Approximate values from a learned model (not first-principles results).

At the ML-r²SCAN+rVV10 with HSE06 band edges level, GaTe monolayer on a Td-MoTe₂ electrode (remark: this method failed a lab check) shows an n-type barrier height of 1.21 eV.
According to ML-r²SCAN+rVV10 with HSE06 band edges, MoSi₂N₄ monolayer on an As (0001) electrode (remark: this method failed a lab check) has an n-type barrier height of 0.87 eV.
According to ML-r²SCAN+rVV10 with HSE06 band edges, SnS monolayer on an AuIn₂ (111) electrode (remark: this method failed a lab check) has an n-type barrier height of 0.83 eV.
According to ML-r²SCAN+rVV10 with HSE06 band edges, phosphorene monolayer on an IrO₂ (110) electrode (remark: this method failed a lab check) has an n-type barrier height of 0.30 eV.
At the ML-r²SCAN+rVV10 with HSE06 band edges level, Bi₂Se₃ monolayer on a Ru (101̄1) electrode (remark: this method failed a lab check) shows an n-type barrier height of -0.52 eV.
At the ML-r²SCAN+rVV10 with HSE06 band edges level, α-In₂Se₃ monolayer (octahedral In down) on an Al (110) electrode (remark: this method failed a lab check) shows an n-type barrier height of -0.34 eV.
At the ML-r²SCAN+rVV10 with HSE06 band edges level, monolayer phosphorene on Nb(110) (remark: this method failed a lab check) shows an n-type barrier height of 0.60 eV.
At the ML-r²SCAN+rVV10 with HSE06 band edges level, HfSe₂ monolayer on a TiN (100) electrode (remark: this method failed a lab check) shows an n-type barrier height of 0.14 eV.
At the ML-r²SCAN+rVV10 with HSE06 band edges level, monolayer MoSSe (S side down) on Sb(01-12) (remark: this method failed a lab check) shows an n-type barrier height of 0.24 eV.
According to ML-r²SCAN+rVV10 with HSE06 band edges, MoS₂ monolayer on a ZrSiSe electrode (remark: this method failed a lab check) has an n-type barrier height of 0.81 eV.
According to ML-r²SCAN+rVV10 with HSE06 band edges, Sb₂Te₃ monolayer on a Mo (111) electrode (remark: this method failed a lab check) has an n-type barrier height of -0.26 eV.
At the ML-r²SCAN+rVV10 with HSE06 band edges level, MoSSe monolayer (S side down) on a V (110) electrode (remark: this method failed a lab check) shows an n-type barrier height of 0.77 eV.
At the ML-r²SCAN+rVV10 with HSE06 band edges level, Sb₂Te₃ monolayer on a PtTe electrode (remark: this method failed a lab check) shows an n-type barrier height of 0.24 eV.
According to ML-r²SCAN+rVV10 with HSE06 band edges, SnS₂ monolayer on an Os (0001) electrode (remark: this method failed a lab check) has an n-type barrier height of 0.76 eV.
At the ML-r²SCAN+rVV10 with HSE06 band edges level, MoSi₂N₄ monolayer on an Ir (111) electrode (remark: this method failed a lab check) shows an n-type barrier height of 1.22 eV.
According to ML-r²SCAN+rVV10 with HSE06 band edges, monolayer α-In2Se3 (octahedral In down) on CoSi2(111) (remark: this method failed a lab check) has an n-type barrier height of -0.38 eV.